# ML estimates

Rb₆Mg₂(CO₃)₄(SO₄) (No. 203) / ML-DFT-r2SCAN / Debye temperature: 327 K
LaTi₂Pt₉ (No. 141) / ML-DFT-r2SCAN / Debye temperature: 286 K
Hf₄Ir₃Rh (No. 139) / ML-DFT-r2SCAN / Debye temperature: 212 K
LaYPd4 (Cmcm) / ML-DFT-r2SCAN / Debye temperature: 222 K
FeGa₂Ge (No. 14) / ML-DFT-r2SCAN / Debye temperature: 359 K
PtCuZnAl (No. 216) / ML-DFT-r2SCAN / Debye temperature: 269 K
Ho₂MnAlMo₃Ir₂ (No. 215) / ML-DFT-r2SCAN / Debye temperature: 316 K
CaTa₅Ti₂Mn₄Mo₆ (No. 187) / ML-DFT-r2SCAN / Debye temperature: 326 K
NiPt4Cu4 (I4/mmm) / ML-DFT-r2SCAN / Debye temperature: 302 K
Au₂Ru₃Ga (No. 65) / ML-DFT-r2SCAN / Debye temperature: 299 K
CoGeWO6 (P-31c) / ML-r2SCAN+U / Debye temperature: 480 K
CaAuZn₂Ga (No. 44) / ML-DFT-r2SCAN / Debye temperature: 202 K
Hf2As (C2/m) / ML-DFT-r2SCAN / Debye temperature: 297 K
YTbZn₄ (No. 191) / ML-DFT-r2SCAN / Debye temperature: 318 K
SrIn₂F₁₂ (No. 2) / ML-r2SCAN+rVV10 / Debye temperature: 220 K
Lu₃Ti₅Cu₄Ni₄Pd₆ (No. 38) / ML-DFT-r2SCAN / Debye temperature: 329 K
SnMnAu₄ (No. 12) / ML-DFT-r2SCAN / Debye temperature: 157 K
Y2InGe2Pt3 (Pmmm) / ML-DFT-r2SCAN / Debye temperature: 261 K
Ge6As4Ir5 (R3) / ML-DFT-r2SCAN / Debye temperature: 378 K
TiCo4Ge6 (I-42m) / ML-DFT-r2SCAN / Debye temperature: 398 K
BaCa₂Ga₃ (No. 123) / ML-DFT-r2SCAN / Debye temperature: 248 K
Sr₂TiIr₃B₄ (No. 115) / ML-DFT-r2SCAN / Debye temperature: 326 K
LaAg₄In₈ (No. 139) / ML-DFT-r2SCAN / Debye temperature: 180 K
YSc₄Sb₅ (No. 71) / ML-r2SCAN+rVV10 / Debye temperature: 306 K